A (100) slab of KZnGaAs2 (Pnma) was studied in ML-r2SCAN+rVV10, where its IP equals 3.0 eV. Within ML-r2SCAN+rVV10, a (100) slab of SrGeN2 (P4_12_12) is found to have an IP of 3.6 eV. A (01-11) slab of Mg5ZnO6 (P-3) was studied in ML-r2SCAN, where its IP equals 5.1 eV. A (110) slab of CsScP2Se6 (P2_13) was studied in ML-r2SCAN, where its IP equals 5.4 eV. A (10-11) slab of Cu2U3S7 (P6_3) was studied in ML-r2SCAN+rVV10, where its IP equals 5.0 eV. A (001) slab of orthorhombic antiperovskite Ca3GeO (Pnma) was studied in ML-r2SCAN, where its IP equals 1.9 eV. A (1-32) slab of Ag8PbMg16CdGa6S32 (P1) was studied in ML-r2SCAN, where its IP equals 5.8 eV. A (10-2) slab of BaNi4O5 (C2/m) was studied in ML-r2SCAN+U, where its IP equals 3.8 eV. Within ML-r2SCAN+rVV10, a (011) slab of K2GeO2 (P-1) is found to have an IP of 2.9 eV. Within ML-r2SCAN+rVV10, a (001) slab of BiInAl2S6 (P-4m2) is found to have an IP of 5.7 eV. Within ML-r2SCAN, a (100) slab of BaLu2O4 (Fd-3m) is found to have an IP of 4.0 eV. A (001) slab of CaZnSi2As4 (I-4) was studied in ML-r2SCAN+rVV10, where its IP equals 5.1 eV. The (20-21) surface of Cs3Nb2H5C5Br14 (P63/mmc) was studied in ML-r2SCAN, where its IP equals 5.5 eV. Within ML-r2SCAN, a (100) slab of K2AuBi (Cmcm) is found to have an IP of 1.9 eV. Within ML-r2SCAN, a (131) slab of Mg2CdO3 (C2/m) is found to have an IP of 5.1 eV. Within ML-r2SCAN, a (30-32) slab of Sc2WO6 (P321) is found to have an IP of 7.1 eV. Within ML-r2SCAN, a (100) slab of rocksalt potassium hydride is found to have an IP of 4.1 eV. Within ML-r2SCAN, the (10-17) surface of B6TeO12 (R-3) is found to have an IP of 7.6 eV. A (120) slab of H30C12N14O9 (Pna2_1) was studied in ML-r2SCAN+rVV10, where its IP equals 6.0 eV. Within ML-r2SCAN, a (0001) slab of Sc18Mo2O30(SeO6) (P-3) is found to have an IP of 7.0 eV. Within ML-r2SCAN+rVV10, the (001) surface of GeTeS4 (Pbca) is found to have an IP of 6.3 eV. Within ML-r2SCAN, a (10-14) slab of Na3P4 (R-3c) is found to have an IP of 3.6 eV. Within ML-r2SCAN, the (110) surface of Ca3Nb4O13 (P4/mmm) is found to have an IP of 6.4 eV. Within ML-r2SCAN, a (01-15) slab of ZrTaN3 (R3c) is found to have an IP of 5.6 eV. The (100) surface of CdS2 (Pa-3) was studied in ML-r2SCAN+rVV10, where its IP equals 5.2 eV. Within ML-r2SCAN+rVV10, the (100) surface of SbAsO4 (P21/c) is found to have an IP of 7.0 eV. Within ML-r2SCAN+rVV10, the (100) surface of Be2PN3 (Pnma) is found to have an IP of 6.2 eV. A (120) slab of LiTaSe3 (C2) was studied in ML-r2SCAN, where its IP equals 5.8 eV. Within ML-r2SCAN+U, the (10-12) surface of Cu2BeO3 (P-3m1) is found to have an IP of 5.6 eV. Within ML-r2SCAN, a (01-12) slab of strontium nitride hydride (Sr2NH) (R-3m) is found to have an IP of 2.6 eV. Within ML-r2SCAN, a (131) slab of SrNi5O6 (C2/m) is found to have an IP of 3.8 eV. Within ML-r2SCAN, a (010) slab of Ag2BeGeSe2S2 (Pmn2_1) is found to have an IP of 5.5 eV.